Learned estimates of DFT results (not first-principles results)

Within ML-r2SCAN meta-GGA, Ca2TaNbInN6 in #31 is found to have a density of 5.96 g/cm³.